- P2TeS6 (#146), Cl on the S site (ClS): ML-HSE06 (remark: further charges may be stable) (0/1-) level's depth below the conduction band minimum 0.64 eV